Calculated results with some random noise added

- zinc-blende InP (F-43m), Sn on In's site next to a vacancy of In: approximate HSE06 hybrid DFT (remark: Sn_In–v_In can rearrange into a lower defect) (1-/2-) level relative to the valence band maximum 0.78 eV
- hexagonal GaN, Mn–vacancy complex (Mn_Ga–V_N): approximate HSE06 hybrid DFT binding energy of the complex for Mn_Ga⁰ + V_N¹⁺ → (Mn_Ga-V_N)¹⁺ (energy cost of separating the pair) -0.07 eV
- anatase TiO₂, Mg–Nb complex (Mg_Ti–Nb_Ti): approximate HSE06 hybrid DFT (remark: the host may rearrange around Mg_Ti–Nb_Ti(+2); the host may rearrange around Mg_Ti(+1)) binding energy of the complex for Mg_Ti¹⁺ + Nb_Ti¹⁺ → (Mg_Ti-Nb_Ti)²⁺ (energy cost of separating the pair) -0.13 eV
- 4H-SiC, Be substitutional on Si paired with a vanadium substitutional on Si: approximate HSE06 hybrid DFT binding energy of the complex for neutral defects (energy cost of separating the pair) 1.16 eV
- monoclinic HfO2 (P21/c), C on O's site next to Y on Hf's site: approximate HSE06 hybrid DFT binding energy of the complex for C_O¹⁺ + Y_Hf¹⁻ → (C_O-Y_Hf)⁰ (energy cost of separating the pair) 0.37 eV
- baddeleyite (ZrO₂), Hf–vacancy complex (Hf_Zr–V_O): approximate HSE06 hybrid DFT (remark: at or just beyond a band edge in HSE06) (1-/2-) level relative to the valence band maximum 4.76 eV
- quartz (SiO₂) (P3₂21), S–K complex (S_O–Kᵢ): approximate HSE06 hybrid DFT (remark: S_O–K_i(+1) is lower with its parts further apart) binding energy of the complex for EF = Ev + Eg/2 (energy cost of separating the pair) -0.3 eV
- w-AlN, B–Sc complex (B_Al–Sc_Al): approximate HSE06 hybrid DFT binding energy of the complex for B_Al⁰ + Sc_Al⁰ → (B_Al-Sc_Al)⁰ (energy cost of separating the pair) -0.04 eV
- ZnO (P6₃mc), diffusion of Zn-site Cu via Zn vacancies, wurtzite, charge state -2, unpaired electrons: 1: approximate HSE06 hybrid DFT Em in the (0 0 1) plane 0.78 eV
- sinoite (Si₂N₂O), Al–Al complex (Al_Si–Al_Si): approximate HSE06 hybrid DFT binding energy of the complex for EF = Ev + Eg/2 (energy cost of separating the pair) -1.04 eV
- bixbyite In₂O₃ (Ia3̄), C–Si complex (C_O–Si_In): approximate HSE06 hybrid DFT (remark: C_O–Si_In(+3) has rearranged away from the named sites) binding energy of the complex for neutral defects (energy cost of separating the pair) 1.63 eV
- alpha-Al₂O₃, Ca–H complex (Ca_Al–Hᵢ): approximate HSE06 hybrid DFT (0/2-) level relative to the valence band maximum 6.34 eV
- diamond cubic Si, Ga–Se complex (Ga_Si–Se_Si): approximate HSE06 hybrid DFT binding energy of the complex for n-type limit, EF = Ec (energy cost of separating the pair) 1.38 eV
- BN (F4̄3m), Cu interstitial migration, zinc-blende, charge state +1: approximate HSE06 hybrid DFT migration barrier in all three dimensions 0.47 eV
- HfSiO4 (I41/amd), Al on Si's site next to Ti on Hf's site: approximate HSE06 hybrid DFT (0/1-) level's depth below the conduction band minimum 6.74 eV
- rutile GeO₂, N–H complex (N_O–Hᵢ): approximate HSE06 hybrid DFT (remark: N_O–H_i(+6) can rearrange into a lower defect; N_O–H_i(+6) may not be converged; the host may rearrange around N_O–H_i(+6); N_O(+5) can rearrange into a lower defect; N_O(+5) may not be converged; the host may rearrange around N_O(+5)) binding energy of the complex for N_O⁵⁺ + Hᵢ¹⁺ → (N_O-Hᵢ)⁶⁺ (energy cost of separating the pair) -1.08 eV
- HfZrO₄ (Pc), F–Sr complex (F_O–Sr_Hf), long-range-ordered alloy: approximate HSE06 hybrid DFT (remark: the host may rearrange around F_O–Sr_Hf(+2); the host may rearrange around Sr_Hf(+1)) binding energy of the complex for F_O¹⁺ + Sr_Hf¹⁺ → (F_O-Sr_Hf)²⁺ (energy cost of separating the pair) 0.04 eV
- zinc-blende GaAs (F-43m), N on As's site next to O on As's site: approximate HSE06 hybrid DFT (remark: the host may rearrange around N_As–O_As(-1); the host may rearrange around O_As(-1)) binding energy of the complex for N_As⁰ + O_As¹⁻ → (N_As-O_As)¹⁻ (energy cost of separating the pair) 0.56 eV
- Sc₂O₃ (Ia3̄), Ca interstitial migration, bixbyite, charge state +2: approximate r2SCAN meta-GGA migration barrier in all three dimensions 1.93 eV
- beta-Si₃N₄, Hf–vacancy complex (Hf_Si–V_N): approximate HSE06 hybrid DFT binding energy of the complex for Hf_Si¹⁻ + V_N¹⁻ → (Hf_Si-V_N)²⁻ (energy cost of separating the pair) 2.05 eV
- β-Ga₂O₃ (C2/m), Ca–Ti complex (Ca_Ga–Ti_Ga): approximate HSE06 hybrid DFT binding energy of the complex for Ca_Ga⁰ + Ti_Ga¹⁺ → (Ca_Ga-Ti_Ga)¹⁺ (energy cost of separating the pair) 0.46 eV
- ZnSe (F-43m), Cl migration by the vacancy mechanism, zinc-blende, on Se's site, paired with a vacancy of Se, charge +3: approximate HSE06 hybrid DFT (remark: The guest and the vacancy have formal charges of one sign, so they may repel, and be kept together only by the definition) migration barrier in all three dimensions 1.26 eV
- C (Fd-3m), Si on C's site next to a vacancy of C: approximate HSE06 hybrid DFT binding energy of the complex for p-type limit, EF = Ev (energy cost of separating the pair) 4.38 eV